# A fitted model's guesses (not simulated directly)

When Mo2W8N11 (P42/mcm, #132) is calculated with ML-r2SCAN meta-GGA, the highest plasma frequency ωp in any direction is 4.61 eV.
We ran ML-r2SCAN meta-GGA on Ca4Nb2Si2PdC6 (Fmm2, #42) and found that its highest plasma frequency ωp in any direction is 2.83 eV.
When Zn4Zr5Ga (P4/mmm, #123) is calculated with ML-r2SCAN meta-GGA, the highest plasma frequency ωp in any direction is 2.76 eV.
We ran ML-r2SCAN meta-GGA on SrZn5Al7 (P-421m) and found that its highest plasma frequency ωp in any direction is 6.22 eV.
When Y3ZrGa3FeAu4 (Amm2) is calculated with ML-r2SCAN meta-GGA, the highest plasma frequency ωp in any direction is 2.98 eV.
When Pt15Co2In2Zn2Sr (P6/mmm, #191) is calculated with ML-r2SCAN meta-GGA, the highest plasma frequency ωp in any direction is 3.96 eV.
We ran ML-r2SCAN meta-GGA on Cu3O (P-1) and found that its highest plasma frequency ωp in any direction is 3.22 eV.
We ran ML-r²SCAN+rVV10 on La5CaTe8 (I-4, #82) and found that its highest plasma frequency ωp in any direction is 1.56 eV.